Rough figures, taken from calculations and perturbed at random

{"formula": "La2O3", "sg": "P-3m1", "case": "interstitial K with charge +1, hexagonal", "xc": "approximate r2SCAN", "diffusion barrier (within the (0 0 1) plane) [eV]": 1.35}
{"formula": "ZnS", "sg": "F-43m", "case": "Be on the Zn site paired with a Zn vacancy carrying total charge -2, zinc-blende", "xc": "approximate HSE06", "kinetic barrier to long-range diffusion (in all three dimensions) [eV]": 1.63}
{"formula": "YOF", "case": "Y-site Be with an adjacent Y vacancy, q = -4, rhombohedral", "xc": "approximate r2SCAN", "remark": "The guest and the vacancy have formal charges of one sign, so they may repel, and be kept together only by the definition; The lowest form's or the saddle's largest moves, in the smaller cell and then in HSE06, add up to over 0.8 Å, so HSE06's value is less sure", "migration enthalpy (within the (0 0 1) plane) [eV]": 2.77}
{"formula": "Rh", "sg": "Fm-3m", "case": "Zr_Rh with a neighbouring V_Rh, fcc", "xc": "approximate r2SCAN", "diffusion barrier (in all three dimensions) [eV]": 2.27}
{"formula": "Ta", "sg": "Im-3m", "case": "vacancy-mediated manganese diffusion, bcc, on Ta's site, paired with a vacancy of Ta", "xc": "approximate r2SCAN", "migration barrier (in all three dimensions) [eV]": 1.27}
{"formula": "GeO2", "sg": "P3121", "case": "In interstitial in charge state +1, α-quartz", "xc": "approximate HSE06", "remark": "The lowest form's or the saddle's largest moves, in the smaller cell and then in HSE06, add up to over 0.8 Å, so HSE06's value is less sure", "rate-limiting migration barrier (along [0 0 1]) [eV]": 0.46}
{"formula": "C54 TiSi2", "case": "Ga_Ti + V_Ti complex", "xc": "approximate r2SCAN", "migration enthalpy (along [1 0 -1]) [eV]": 3.8}
{"formula": "InGaAs2", "case": "interstitial Ge [+2], ordered zinc-blende", "xc": "approximate HSE06", "energy barrier for diffusion (excluding formation) (within the (0 0 1) plane) [eV]": 1.32}
{"formula": "TiO2", "sg": "P42/mnm", "case": "Al_Ti–V_Ti pair in charge state -5, rutile", "xc": "approximate r2SCAN", "remark": "The guest and the vacancy have formal charges of one sign, so they may repel, and be kept together only by the definition", "energy barrier for diffusion (excluding formation) (in all three dimensions) [eV]": 1.92}
{"formula": "GaAs", "sg": "F-43m", "case": "F in interstitial configuration in the -1 charge state, zinc-blende", "xc": "approximate r2SCAN", "rate-limiting migration barrier (in all three dimensions) [eV]": 1.25}
{"formula": "InP", "sg": "F-43m", "case": "vacancy-assisted Zr on In sites (with V_In), q = -2, zinc-blende", "xc": "approximate r2SCAN", "activation energy for migration (in all three dimensions) [eV]": 1.6}
{"formula": "rutile SnO2", "case": "vacancy-assisted Cl on O sites (with V_O) carrying total charge +3", "xc": "approximate r2SCAN", "energy barrier for diffusion (excluding formation) (in all three dimensions) [eV]": 1.93}
{"formula": "LaAlO3", "sg": "R-3c", "case": "nickel migration by the interstitial mechanism, rhombohedral, charge +2", "xc": "approximate r2SCAN", "remark": "At the highest saddle the closed shell isn't the lowest electronic state; If the spin changes on the way, to 2 unpaired electrons, the barrier in r2SCAN could be as low as 2.36 eV; If the spin changes on the way, to 2 unpaired electrons, the barrier in HSE06 could be as low as 2.08 eV", "hopping barrier for long-range diffusion (along [1 2 -1]) [eV]": 2.63}
{"formula": "WS2", "case": "interstitial H atoms in charge state +1, bulk 2H", "xc": "approximate HSE06", "migration barrier (within the (0 0 1) plane) [eV]": 0.31}
{"formula": "Y2O3", "sg": "Ia-3", "case": "As(i) in charge state +3, bixbyite", "xc": "approximate r2SCAN", "migration barrier (in all three dimensions) [eV]": 1.9}
{"formula": "BN", "case": "interstitial Al in the +3 charge state, zinc-blende", "xc": "approximate r2SCAN", "migration energy (in all three dimensions) [eV]": 2.24}